Properties predicted by machine learning for real and hypothetical materials (not simulated directly)

monolayer Sb2Te3 on As(01-12) by ML-r²SCAN+rVV10 -> work per unit area to rigidly separate the interface 0.35 J m⁻²
NbSe2/1L WSi2N4 junction by ML-r²SCAN+rVV10 -> work per unit area to rigidly separate the interface 0.31 J m⁻²
Os(0001)/1L WSSe (S side down) junction by ML-r²SCAN+rVV10 -> work per unit area to rigidly separate the interface 1.36 J m⁻²
monolayer InSe on NbC(100) by ML-r²SCAN+rVV10 -> work per unit area to rigidly separate the interface 0.53 J m⁻²